A V(Zr) center in Mg2Zr2AsP3 [C2, No. 5] (in the growth that favours it most) was studied in ML-r2SCAN with HSE06 band edges (remark: further charges may be stable), where its defect formation energy E^f for a mid-gap Fermi level equals 3.25 eV.

A Co(i) center in scandium pyrosilicate [C2/m, No. 12] was studied in an ML model of the study of a defect (r2SCAN, against HSE06's band edges, with one trapped carrier's self-interaction removed) (remark: further charges may be stable), where its E_form (mid-gap Fermi level, growth conditions favoring the defect) equals 2.33 eV.

A Li(Mg) center in Mg3Se2S [Cc, No. 9] was studied in an ML model of the study of a defect (r2SCAN+rVV10, against HSE06's band edges) (remark: further charges may be stable), where its E_form (mid-gap Fermi level, growth conditions favoring the defect) equals 0.33 eV.

Interstitial Cd in Cd3Si2Rh6S15 [Fd-3m] (in the growth that favours it most) was studied in ML-r2SCAN with HSE06 band edges (remark: further charges may be stable), where its defect formation energy E^f for a mid-gap Fermi level equals 2.71 eV.

Within ML-r2SCAN with HSE06 band edges, a Ba(K) center in K3VO3S [P2_1/m, No. 11] (in the growth that favours it most) (remark: further charges may be stable) is found to have a defect formation energy E^f for a mid-gap Fermi level of -0.34 eV.

A Sn(As) center in Ba5Sn2As6 [Pbam, No. 55] (in the growth that favours it most) was studied in ML-r2SCAN with HSE06 band edges (remark: further charges may be stable), where its defect formation energy E^f for a mid-gap Fermi level equals 0.80 eV.

Within ML-r2SCAN+rVV10 with HSE06 band edges, an As(i) center in Al4Sb3As [I-42m, No. 121] (in the growth that favours it most) (remark: further charges may be stable) is found to have a defect formation energy E^f for a mid-gap Fermi level of 3.23 eV.

Within ML-r2SCAN with HSE06 band edges, a N(O) center in Ba2P2TeO9 [P-1, No. 2] (in the growth that favours it most) (remark: further charges may be stable) is found to have a defect formation energy E^f for a mid-gap Fermi level of 3.08 eV.

A F(Se) center in Mg3SeS2 [Immm, No. 71] (in the growth that favours it most) was studied in ML-r2SCAN with HSE06 band edges (remark: further charges may be stable), where its defect formation energy E^f for a mid-gap Fermi level equals 0.39 eV.

An O(F) center in CaCuSF [P4/nmm, No. 129] (in the growth that favours it most) was studied in ML-r2SCAN with HSE06 band edges (remark: further charges may be stable), where its defect formation energy E^f for a mid-gap Fermi level equals -0.19 eV.

A H(i) center in Cu4Si4As4SeS3 [R3m, No. 160] was studied in an ML model of the study of a defect (r2SCAN, against HSE06's band edges) (remark: further charges may be stable), where its E_form (mid-gap Fermi level, growth conditions favoring the defect) equals 1.60 eV.

Within ML-r2SCAN+rVV10 with HSE06 band edges, Sc on Cd's site in CdZn4Te4S [Imm2] (in the growth that favours it most) (remark: further charges may be stable) is found to have a defect formation energy E^f for a mid-gap Fermi level of 1.18 eV.

P on Si's site in BaSr2MgSi2O8 [P-3m1] (in the growth that favours it most) was studied in ML-r2SCAN with HSE06 band edges (remark: further charges may be stable), where its defect formation energy E^f for a mid-gap Fermi level equals -0.24 eV.

A V(Rh) center in Ag2GaRhS4 [Imma, No. 74] (in the growth that favours it most) was studied in ML-r2SCAN+rVV10 with HSE06 band edges (remark: further charges may be stable), where its defect formation energy E^f for a mid-gap Fermi level equals 1.94 eV.

Within ML-r2SCAN+rVV10 with HSE06 band edges, C on P's site in Al4SbP3 [Amm2] (in the growth that favours it most) (remark: further charges may be stable) is found to have a defect formation energy E^f for a mid-gap Fermi level of 1.30 eV.

Within ML-r2SCAN with HSE06 band edges, S on Sn's site in SnGeSiS6 [P6322] (in the growth that favours it most) (remark: further charges may be stable) is found to have a defect formation energy E^f for a mid-gap Fermi level of 1.91 eV.

Within ML-r2SCAN with HSE06 band edges, a V(Mg) center in AgMg2InS4 [I-42m, No. 121] (in the growth that favours it most) (remark: further charges may be stable) is found to have a defect formation energy E^f for a mid-gap Fermi level of 1.89 eV.

A Mg(Cu) center in Cu3PSe2S2 [Pmn2_1, No. 31] was studied in an ML model of the study of a defect (r2SCAN, against HSE06's band edges) (remark: further charges may be stable), where its E_form (mid-gap Fermi level, growth conditions favoring the defect) equals 1.20 eV.

A Sb(Te) center in CuZn2GaTe4 [I-42m, No. 121] was studied in an ML model of the study of a defect (r2SCAN, against HSE06's band edges) (remark: further charges may be stable), where its E_form (mid-gap Fermi level, growth conditions favoring the defect) equals 0.44 eV.

A Ru(Al) center in dialuminum triselenide [Cc, No. 9] (in the growth that favours it most) was studied in ML-r2SCAN with HSE06 band edges (remark: further charges may be stable), where its defect formation energy E^f for a mid-gap Fermi level equals 1.69 eV.

An O(As) center in lanthanum diarsenide [Cc, No. 9] (in the growth that favours it most) was studied in ML-r2SCAN with HSE06 band edges (remark: further charges may be stable), where its defect formation energy E^f for a mid-gap Fermi level equals 1.78 eV.

Within ML-r2SCAN with HSE06 band edges, a S(F) center in Al2Sn(BO3)2F2 [I4_1/amd, No. 141] (in the growth that favours it most) (remark: further charges may be stable) is found to have a defect formation energy E^f for a mid-gap Fermi level of 2.83 eV.

A V(O) center in aluminium orthophosphate [I-4, No. 82] (in the growth that favours it most) was studied in ML-r2SCAN with HSE06 band edges (remark: further charges may be stable), where its defect formation energy E^f for a mid-gap Fermi level equals 1.55 eV.

A S(O) center in thorium oxide selenide [P4/nmm, No. 129] (in the growth that favours it most) was studied in ML-r2SCAN with HSE06 band edges (remark: further charges may be stable), where its defect formation energy E^f for a mid-gap Fermi level equals 1.98 eV.